Properties predicted by machine learning (not first-principles results):

[ML-r2SCAN+U shifted to the HSE06 gap] NaAuF4 [Pnma]: refractive index along the c axis at 589 nm = 1.67
[ML-r2SCAN shifted to the HSE06 gap] dipotassium nickel tetrafluoride [Fdd2, #43]: refractive index along the c axis at 589 nm = 1.46
[ML-r2SCAN+rVV10 shifted to the HSE06 gap] Li2TlYBr6 [R-3]: refractive index along the c axis at 589 nm = 1.92
[ML-r2SCAN shifted to the HSE06 gap] Ba2CaV2O8 [R-3m]: refractive index along the c axis at 589 nm = 2.03
[ML-r2SCAN shifted to the HSE06 gap] SrAcInO4 [Pca21, #29]: refractive index along the c axis at 589 nm = 1.98
[ML-r2SCAN+U shifted to the HSE06 gap] LiMn2O4 [C2/m]: refractive index along the c axis at 589 nm = 2.44
[ML-r2SCAN shifted to the HSE06 gap] PtAl7F24 [P-1, #2]: refractive index along the c axis at 589 nm = 1.46
[ML-r2SCAN+U shifted to the HSE06 gap] BaLaCo4O7 [Cmc21]: refractive index along the c axis at 589 nm = 2.26
[ML-r2SCAN shifted to the HSE06 gap+SOC] La3Pa2N5S2 [I4/mmm, #139]: refractive index along the c axis at 589 nm = 2.94
[ML-r2SCAN+rVV10 shifted to the HSE06 gap] vanadyl trifluoride [P42/mnm, #136]: refractive index along the c axis at 589 nm = 1.86
[ML-r2SCAN shifted to the HSE06 gap+SOC] RbCaBiCl6 [P312]: refractive index along the c axis at 589 nm = 1.83
[ML-r2SCAN+rVV10 shifted to the HSE06 gap] Cs2Na8SiGeSb6 [Pnma, #62]: refractive index along the c axis at 589 nm = 3.43
[ML-r2SCAN shifted to the HSE06 gap+SOC] Bi3AlSe6 [Cmc21, #36]: refractive index along the c axis at 589 nm = 4.50
[ML-r2SCAN+rVV10 shifted to the HSE06 gap] K2LiRhI6 [P-3m1, #164]: refractive index along the c axis at 589 nm = 2.40
[ML-r2SCAN+rVV10 shifted to the HSE06 gap] Tl3Re2OCl10 [I4/mmm, #139]: refractive index along the c axis at 589 nm = 2.49
[ML-r2SCAN shifted to the HSE06 gap] Ti2GeO5 [P4/nmm, #129]: refractive index along the c axis at 589 nm = 2.25
[ML-r2SCAN shifted to the HSE06 gap] TlH2PO3Se [Cm]: refractive index along the c axis at 589 nm = 2.04
[ML-r2SCAN+rVV10 shifted to the HSE06 gap] Cs4Rb2Na3Al2TlAs6 [Ibam]: refractive index along the c axis at 589 nm = 3.27
[ML-r2SCAN shifted to the HSE06 gap] magnesium ditantalate [Pbcn, #60]: refractive index along the c axis at 589 nm = 2.08
[ML-r2SCAN shifted to the HSE06 gap] V18ZnRu3O52 [Cmmm, #65]: refractive index along the c axis at 589 nm = 3.16
[ML-r2SCAN+U+rVV10 shifted to the HSE06 gap] MnFe2Br8 [C2/m, #12]: refractive index along the c axis at 589 nm = 2.28
[ML-r2SCAN+U shifted to the HSE06 gap] KFe3(TeO4)2(OH)6 [R-3m, #166]: refractive index along the c axis at 589 nm = 1.90
[ML-r2SCAN+rVV10 shifted to the HSE06 gap] BaThBr6 [R-3, #148]: refractive index along the c axis at 589 nm = 1.89
[ML-r2SCAN shifted to the HSE06 gap] K3MnGd3S8 [R-3m]: refractive index along the c axis at 589 nm = 2.35